About these data: all values are estimated by a machine-learned model of the named method and are neither calculated nor measured. Some random noise has been added.

The estimated HSE number for the pair binding energy (positive means attraction) for neutral pair from neutral constituents of the Ag_i–Nb_i pair in Si is 0.4 eV.
The relaxed separation energy per unit area that estimated r2SCAN+rVV10 assigns to Au (111) on W<sub>2</sub>C (111) (ζ-Fe2N structure) with 6.1e14 F atoms per square centimetre between them (remark: this method has passed no lab check, and failed one on pairs that react) is 0.80 J m-2.
Within estimated r²SCAN, the segregation energy per atom (most stable interface position minus a position inside the semiconductor) for the Ga_Si substitutional defect at the interface that Si (111) forms with VRh<sub>3</sub> (remark: an idealized interface) comes to -0.54 eV.
We report the estimated r2SCAN+rVV10 work of separation after relaxation for the Sn (100)/ZnWO<sub>4</sub> (010) (wolframite structure) interface with P at an areal density of 6.6 nm^-2 (remark: this method failed a lab check: a work of adhesion's change between two substrates) as 0.4 J m-2.
Next is Mg substituting for Ge at the interface that Ge (111) forms with Ti<sub>2</sub>N (relaxed from COD 1100031) (remark: an idealized interface), where estimated r²SCAN puts the dopant segregation energy at -1.48 eV.
The relaxed work of separation (impurity left on the energetically preferred surface) that estimated r2SCAN+rVV10 assigns to a layer of Cu (111) on a substrate of NiSi (011) (MnP structure) with 5.3 atoms/nm² of N sandwiched between them (remark: this method has passed no lab check, and failed one on pairs that react) is about 2.7 J m-2.
